Ba1 O1 in #194, K_Ba center, Δμ at the growth limit of lowest defect ΔHf by ML-r2SCAN with HSE06 band edges (remark: further charges may be stable) -> defect formation energy E^f for a mid-gap Fermi level -0.8 eV
Ba4 Cu1 N3 in #12, N_i center, Δμ at the growth limit of lowest defect ΔHf by ML-r2SCAN with HSE06 band edges (remark: further charges may be stable) -> defect formation energy E^f for a mid-gap Fermi level 0.9 eV
Ba1 Ge2 O5 in #2, Li_Ba center, Δμ at the growth limit of lowest defect ΔHf by ML-r2SCAN with HSE06 band edges (remark: further charges may be stable) -> defect formation energy E^f for a mid-gap Fermi level 1.2 eV
Ag9 Cd2 Nb3 Se15 Zn1 in #215, H_i center, Δμ at the growth limit of lowest defect ΔHf by ML-r2SCAN+rVV10 with HSE06 band edges (remark: further charges may be stable) -> defect formation energy E^f for a mid-gap Fermi level 1.9 eV
BaGaPO5 in P3221, W on Ga's site, in the growth that favours it most by ML-r2SCAN with HSE06 band edges (remark: further charges may be stable) -> defect formation energy E^f for a mid-gap Fermi level 1.2 eV
Cd1 In1 P1 S1 in #160, Mg_In center, Δμ at the growth limit of lowest defect ΔHf by ML-r2SCAN+rVV10 with HSE06 band edges (remark: further charges may be stable) -> defect formation energy E^f for a mid-gap Fermi level 1.2 eV
Al1 Cu1 Mg2 Se4 in #121, N_Se center, Δμ at the growth limit of lowest defect ΔHf by ML-r2SCAN with HSE06 band edges (remark: further charges may be stable) -> defect formation energy E^f for a mid-gap Fermi level 2.2 eV
S3 Sr1 in #41, Cl_S center, Δμ at the growth limit of lowest defect ΔHf by ML-r2SCAN+rVV10 with HSE06 band edges (remark: further charges may be stable) -> defect formation energy E^f for a mid-gap Fermi level 0.0 eV